Machine-learning estimates, not calculations

Formula  Theory  Remark  Work of separation [J/m²]
cubic Ca(110)/L12-ordered CuAu₃(110) interface  ML-estimated r2SCAN+rVV10  -  3.44
Rh(001)–NbC(001) interface  ML-estimated r2SCAN+rVV10  this method has passed no lab check, and failed one on pairs that react  3.87
rutile-type IrO₂(110)/cubic YPd₃(100) interface  ML-estimated r2SCAN+rVV10  -  3.71
MgCu2-type ScNi₂(110)/hexagonal NbAu₂(101̄0) interface  ML-estimated r2SCAN+rVV10  -  4.4
bct In(101)/trigonal SrGeTeO₆(0001) interface  ML-estimated r2SCAN+rVV10  this method failed a lab check: work of separation  0.97
hexagonal Mn₅Ge₃(101̄0)/ζ-Fe2N-type W₂C(010) interface  ML-estimated r2SCAN+rVV10  -  3.73
trigonal SrZn₂P₂(0001)/cubic Rb₂O(111) interface  ML-estimated r2SCAN+rVV10  -  0.4
P-3m1 BaMg2Bi2(0001) on Pmc21 AlGaN2(100) [wurtzite (11-20)]  ML-estimated r2SCAN+rVV10  -  1.16
rhombohedral B₁₃C₂(0001)/tetragonal SnO₂(101) interface  ML-estimated r2SCAN+rVV10  this method failed a lab check: work of separation  4.53
hexagonal Hf₃Al₃C₅(0001)/tetragonal Pt₃Ge(101) interface  ML-estimated r2SCAN+rVV10  -  4.38
tetragonal Mo₃B₂(201)/cubic LiCl(100) interface  ML-estimated r2SCAN+rVV10  this method failed a lab check: work of separation  0.58
α-Co₂Si(100)/C11b TaNi₂(112) interface  ML-estimated r2SCAN+rVV10  -  5.37
Na(110)–baddeleyite-type HfO₂(1̄11) interface  ML-estimated r2SCAN+rVV10  this method failed a lab check: a work of adhesion's change between two substrates  0.62
P6/mmm SrPd5(0001) on Pm-3m PdCu3(111)  ML-estimated r2SCAN+rVV10  -  3.45
hexagonal close-packed Os(101̄0)/tetragonal Na₂HgO₂(110) interface  ML-estimated r2SCAN+rVV10  this method failed a lab check: work of separation  2.11
Au(111)–ThO₂(111) interface  ML-estimated r2SCAN+rVV10  this method failed a lab check: a work of adhesion's change between two substrates  0.74